crystal; space group; method; predicted slope of the minimum direct gap vs. ln(V/V_0) [eV]
triclinic Li8Mn3Si2Sn2O15; P1, triclinic; ML-r²SCAN+U; -0.39
monoclinic NaRhS2; C2/c, monoclinic; ML-r²SCAN; -0.81
AgNaF6; R-3; ML-r²SCAN; 0.08
orthorhombic HfFe2BiF12; Pnna, orthorhombic; ML-r²SCAN+U; 0.73
Ag2SeS3; Cmc21; ML-r²SCAN+rVV10; 1.36
tetragonal Sr2CdF6; I4/mmm, tetragonal; ML-r²SCAN; -3.94
triclinic LuMoO4F; P-1, triclinic; ML-r²SCAN; -0.36
trigonal Ba3NiSb2O9; P-3m1, trigonal; ML-r²SCAN+U; -5.72
BiScTeCl4; I-4; ML-r²SCAN+rVV10; 0.16
monoclinic Ba3Ga2Sb4; C2/c, monoclinic; ML-r²SCAN; 0.93
orthorhombic Ga6Ag2Sb3Te4As; Pmn2_1, orthorhombic; ML-r²SCAN+rVV10; -3.99
orthorhombic indium(II) sulfide; Pbcn, orthorhombic; ML-r²SCAN+rVV10; 2.81
orthorhombic Cs2V3NiBr2O8; Fdd2, orthorhombic; ML-r²SCAN+U; 0.13
rhombohedral In2WN4; R-3, rhombohedral; ML-r²SCAN; -4.34
monoclinic LiCaGaN2; P2_1/c, monoclinic; ML-r²SCAN; -6.37
orthorhombic BaMo2O4; Pnma, orthorhombic; ML-r²SCAN+U; -0.09
K4SnNb2S8; Ibam; ML-r²SCAN+rVV10; 1.32
monoclinic Ni13Al4Sb2Ge2O28; C2/m, monoclinic; ML-r²SCAN+U; -3.03
Cs4Ag2Te3; Pm; ML-r²SCAN+rVV10; -1.36
cubic Cs3RbHf2F12; F-43m, cubic; ML-r²SCAN; -3.39
monoclinic Cs4Hf3Hg2Se15S; P2_1, monoclinic; ML-r²SCAN; 0.58
orthorhombic Ra2Sb2O7; Cmcm, orthorhombic; ML-r²SCAN; -6.76
orthorhombic KNaGeO3; Pna2_1, orthorhombic; ML-r²SCAN; -3.75